CdMg4Se5 (21-31) (R3m) (from the bulk band edges) was studied in ML-r²SCAN+rVV10, where its VBM depth below vacuum equals 6.1 eV.
Within ML-DFT-HSE06, the (111) surface of titanium dioxide (TiO2) (P4_12_12) (from the bulk band edges) is found to have a VBM depth below vacuum of 8.6 eV.